Read every value below as a machine-learned estimate of what the stated method would give, not as a calculation or measurement. Some random noise has been added.

The relaxed work of separation (cost per unit area of detaching the film, with the impurity on the more favourable face) obtained with estimated r²SCAN+rVV10 for CuAu(101) on B-terminated aluminium diboride-structured NbB2(0001) with 0.75 ML of silicon where the two meet (remark: this method has passed no lab check, and failed one on pairs that react) is 2.4 J/m2.
Method: estimated r²SCAN+rVV10; property: work of separation after relaxation; structure: an overlayer of Cu(111) on Si-terminated X1 oxyorthosilicate-structured La2SiO5(010) with hydrogen impurities at 7.3e14 cm⁻² at the buried interface (remark: this method failed a lab check: a work of adhesion's change between two substrates); value: 0.6 J/m2.
According to estimated r2SCAN, the work of separation for the interface between Bi(0001) and FeB-structured TiSi(210) containing an amount of oxygen equivalent to 1.12 ML (remark: not checked against measurements) equals about 0.3 J/m2.
With the estimated r2SCAN functional, the separation energy per unit area (after relaxation, impurity kept on the side that minimizes the energy) for Os(0001) in contact with W-terminated tungsten carbide-structured WC(0001) across an interface containing oxygen at an areal density of 9.1 nm^-2 (remark: not checked against measurements) works out to about 1.23 J/m2.
